Q: What does ML-r²SCAN give for orthorhombic intermetallic Cu₂AuIr₃ [Cmmm]?
A: The C66 is 92.3 GPa.

Task: estimate the ML-r²SCAN result for Ga8SnSi7O28 [P1].
Answer: C66 64.9 GPa

Task: estimate the ML-r²SCAN result for monoclinic platinum iron sulfide PtFeS₄ [P2/m].
Answer: C66 59.1 GPa

Task: estimate the ML-r2SCAN+rVV10 result for monoclinic scandium tungsten sulfide Sc₂WS₄ [Pc].
Answer: C66 54.6 GPa